Ni(100)/1L-MoTe2 contact
functional: ML-r2SCAN+rVV10
work of separation without relaxation: 1.54 J/m²

Mo(110)/1L-phosphorene contact
functional: ML-r2SCAN+rVV10
work of separation without relaxation: 4.83 J/m²

AuAl2(111)/1L-PtS2 contact
functional: ML-r2SCAN+rVV10
work of separation without relaxation: 1.14 J/m²

NbN(100)/1L-arsenene contact
functional: ML-r2SCAN+rVV10
work of separation without relaxation: 1.36 J/m²

monolayer Bi2Se3 on VTe2
functional: ML-r2SCAN+rVV10
work of separation without relaxation: 0.26 J/m²

Ru(10-11)/1L-α-In2Se3 (octahedral In down) contact
functional: ML-r2SCAN+rVV10
work of separation without relaxation: 3.69 J/m²

PdTe2/1L-MoSSe (Se side down) contact
functional: ML-r2SCAN+rVV10
work of separation without relaxation: 0.30 J/m²

Co(10-10)/1L-phosphorene contact
functional: ML-r2SCAN+rVV10
work of separation without relaxation: 3.82 J/m²

RhTe2/1L-MoSe2 contact
functional: ML-r2SCAN+rVV10
work of separation without relaxation: 0.33 J/m²

monolayer Sb2Te3 on Cd(10-10)
functional: ML-r2SCAN+rVV10
work of separation without relaxation: 0.45 J/m²

monolayer GeS on ZrSiS
functional: ML-r2SCAN+rVV10
work of separation without relaxation: 0.32 J/m²

Pb(110)/1L-ZrSe3 contact
functional: ML-r2SCAN+rVV10
work of separation without relaxation: 0.79 J/m²

Ta(110)/1L-ZrSe3 contact
functional: ML-r2SCAN+rVV10
work of separation without relaxation: 4.53 J/m²

Os(10-10)/1L-GeSe contact
functional: ML-r2SCAN+rVV10
work of separation without relaxation: 3.71 J/m²

NiSi2(111)/1L-BiOI contact
functional: ML-r2SCAN+rVV10
work of separation without relaxation: 0.28 J/m²

Ag(100)/1L-MoSe2 contact
functional: ML-r2SCAN+rVV10
work of separation without relaxation: 0.75 J/m²